{"formula": "B16SSe15", "sg": "Cm", "xc": "ML-r²SCAN", "clamped-ion permittivity ε∞ computed with the r2SCAN functional": 6.70}